## Li3CoH6 (C2/m)
ML-r²SCAN results
shear modulus: 31 GPa

## NiRuPt4 (#156), platinum hopping between interstitial positions, path: the easiest
ML-r²SCAN on a learned potential's paths results
migration barrier: 0.7 eV